CdIn4P4S (R3m, No. 160) was studied in ML-r2SCAN and r2SCAN+rVV10, where its static dielectric constant κ equals 11.8. Within ML-r2SCAN and HSE06, CuP2O6 (C2/m, No. 12) is found to have a static dielectric constant κ of 5.99. Within ML-r²SCAN, GaRh3O6 (Pc, No. 7) is found to have a static dielectric constant κ of 15.0. Within ML-HSE06, SnPo3O8 (Ia-3, No. 206) is found to have a static dielectric constant κ of 32.5. Cd4TeS3 (Pmn21) was studied in ML-HSEsol, where its static dielectric constant κ equals 8.9. Within ML-r2SCAN and HSE06, RaTa3Cu3O9F5 (Cm) is found to have a static dielectric constant κ of 21.7. LaBi2O4Cl (P4/mmm) was studied in ML-r2SCAN and PBEsol, where its static dielectric constant κ equals 34.7. CsReSiS4O2 (P21) was studied in ML-r²SCAN, where its static dielectric constant κ equals 5.71. Within ML-r2SCAN+U and HSE06, Cu3Ta7O19 (P-1, No. 2) is found to have a static dielectric constant κ of 37.1. C12H17AlK4O18 (P-1) was studied in ML-r2SCAN+rVV10, where its static dielectric constant κ equals 4.80. CoB3O6 (P-1, No. 2) was studied in ML-r2SCAN, with HSE06's ε∞, where its static dielectric constant κ equals 6.6. Sr2LuVFe4O12 (P21/c, No. 14) was studied in ML-r2SCAN+U and HSE06, where its static dielectric constant κ equals 24.1.